Properties predicted by machine learning for real and hypothetical materials (not simulated directly).

When La3AlGe3(110) (space group #5) is calculated with ML-r2SCAN, the electron work function is 3.07 eV. We ran ML-r2SCAN on LaGd2Se4(023) (space group #63) and found that its electron work function is 3.58 eV. We ran ML-r2SCAN+rVV10 on ScPt2Ga2(113) (space group #59) and found that its electron work function is 4.26 eV. When Mo7N(316) (space group #87) is calculated with ML-r2SCAN, the electron work function is 4.19 eV.